Estimated by a model fitted to DFT

{"compound": "low quartz (SiO2)", "system": "As replacing O paired with B replacing Si (AsO–BSi)", "method": "ML-predicted HSE", "binding energy (positive if they attract) (As_O(-1) + B_Si(-1) → As_O–B_Si(-2)) [eV]": -0.73}
{"compound": "wurtzite AlN", "space_group": "P63mc", "system": "I on N's site next to Sc on Al's site", "method": "estimated HSE", "binding energy (positive if they attract) (between neutral defects) [eV]": 0.5}